Estimated by a model fitted to DFT

crystal	space group	system	functional	remark	result
diamond-cubic Ge	Fd-3m	Li on Ge's site next to N on Ge's site	estimated HSE06 hybrid DFT	-	E_bind ((Li_Ge-N_Ge)^-2 from Li_Ge^-1 + N_Ge^-1, positive = bound) 2.01 eV
α-quartz SiO2	P3221	Se on O's site next to Zn on Si's site	surrogate HSE06 hybrid DFT	shallow levels aren't counted	(-1/-2) CTL above the VBM 4.55 eV
monoclinic HfO2	P21/c, monoclinic	B substituting for Hf paired with Se substituting for O (B_Hf–Se_O)	surrogate HSE06 hybrid DFT	shallow levels aren't counted	(+3/+1) CTL above the VBM 1.91 eV
wurtzite GaN	P63mc	Te on N's site next to interstitial F	ML-estimated HSE06 hybrid DFT	-	E_bind ((Te_N-F_i)^+2 from Te_N^+1 + F_i^+1, positive = bound) 0.83 eV
alpha-Al2O3	R-3c	S on O's site next to W on Al's site	ML-estimated HSE06 hybrid DFT	shallow levels aren't counted	(+2/+1) CTL above the VBM 3.44 eV
3C-SiC	-	Cl substituting for C paired with N substituting for C (Cl_C–N_C)	surrogate HSE06 hybrid DFT	shallow levels aren't counted	(+2/+1) CTL below the CBM 0.28 eV
monoclinic ZrO2	P21/c	Ge on Zr's site next to interstitial Co	ML-predicted HSE06 hybrid DFT	-	E_bind ((Ge_Zr-Co_i)^-3 from Ge_Zr^-2 + Co_i^-1, positive = bound) 0.35 eV
ordered Hf0.5Zr0.5O2	Pc, monoclinic	F substituting for O paired with an interstitial Mn atom (F_O–Mn_i), chemically ordered alloy	estimated HSE06 hybrid DFT	shallow levels aren't counted	(+1/0) CTL above the VBM 4.23 eV